Compound & Space group & System & Theory & Remark & Result \\
\hline
ZnCuO$_2$ & R-3m & - & ML-DFT-r2SCAN & - & ε(0) 17.9 \\
BaSr$_2$NbO$_5$(013) slab & Immm & - & ML-DFT-r2SCAN & - & surface energy σ 0.80 J m⁻² \\
film of crystalline AlW on a-HfO$_2$, with 7 interfacial O atoms per nm² & - & - & ML-DFT-r2SCAN & a learned potential made the glass & unrelaxed work of separation 3.02 J m⁻² \\
Y$_2$Ga$_4$Ni$_3$Ag$_9$ & Immm & - & ML-DFT-r2SCAN & - & shear elastic modulus 32.9 GPa \\
CdAl$_2$Ti$_3$S$_{10}$ & Amm2 & - & ML-DFT-HSE06 & - & ε$_∞$ 7.32 \\
BaTiO$_3$(100) (P4mm)/BaO(100) (Fm-3m) interface & - & - & ML-r2SCAN+rVV10 with HSE06 band edges & - & VBO (BaTiO$_3$ relative to BaO) -0.06 eV \\
Y$_3$Ag$_4$Zn$_2$ & Amm2 & - & ML-DFT-r2SCAN & - & estimated E$_{gap}$ 0.00 eV \\
C$_7$H$_5$O$_2$Cl (chlorobenzoic acid) & P2$_1$ & native carbon interstitial & ML-DFT-HSE06 & further charges may be stable & (0/+) donor level above the valence band 1.44 eV \\
a-Al$_{0.8}$Si$_{0.2}$N$_{1.07}$ deposited on 4H-SiC & - & - & ML-r2SCAN with hybrid band edges & a learned potential made the glass; this method failed a lab check & electron tunneling barrier 0.59 eV \\
NiAl(110) coating on KTaO$_3$(110) & - & - & ML-r2SCAN+rVV10 with HSE06 band edges & - & E$_c$ − E$_F$ at the interface -0.42 eV \\
bilayer VGeTe3 & - & - & ML-r2SCAN+rVV10 & this method failed a lab check & W$_{sep}$ 0.299 J m⁻² \\
SrSmInSeS$_3$ & Pnma & - & ML-r2SCAN+rVV10 & - & ε(0) 16.3 \\
Mg(0001) (P6$_3$/mmc) deposited on V$_3$Ge(110) (Pm-3n) & - & - & ML-r2SCAN+rVV10 & this method failed a lab check & ideal work of separation 2.62 J m⁻² \\
CaGeO$_3$ (calcium metagermanate) & R-3 & hydrogen interstitial defect & an ML model of the study of a defect (r2SCAN, against HSE06's band edges) & further charges may be stable & formation energy of the defect with the Fermi level at mid-gap, under growth conditions that favour it 0.73 eV \\
Be$_2$Fe contact to AlN(0001) & - & - & ML-DFT-r2SCAN & - & interface energy per unit area 2.89 J m⁻² \\
HgGa2O4 & I-42m & - & ML-r2SCAN+rVV10 & - & electron effective mass m* 0.227 mₑ \\
non-crystalline GeTeS (atomic ratio Ge:Te:S = 19:13:68) & - & - & ML-r2SCAN+rVV10 & a learned potential made the glass & Young's modulus of elasticity 13.3 GPa \\
a-SiO$_2$/a-HfO$_2$ (oxide layer: 75% Ta + 25% Pr) & - & - & ML-DFT-r2SCAN & a learned potential made the glass; this method failed a lab check; the HfO2 is largely crystalline & shift in threshold voltage -0.241 V \\
ordered NiSn$_{0.75}$Si$_{0.25}$(012) slab & P2$_1$/m & - & ML-RPBE & - & DFT-RPBE HCOO adsorption energy -1.35 eV \\
HfNi$_6$Al & P4/mmm & - & ML-DFT-r2SCAN & - & enthalpy of formation -0.45 eV/atom \\
Ag3NbTe4 & P-43m & - & ML-DFT-HSE06 & - & ε$_∞$ 6.75 \\
LaCo$_2$Ga$_3$ & Cmcm & - & ML-DFT-r2SCAN & - & enthalpy of formation -0.40 eV/atom \\
TaGe2 on Ga2AsSb(001) & - & - & ML-DFT-r2SCAN & - & interface energy per unit area 1.14 J m⁻² \\
ZnSb$_2$O(PO$_4$)$_2$ & P2$_1$2$_1$2$_1$ & - & ML-DFT-r2SCAN & - & estimated E$_{gap}$ 4.28 eV \\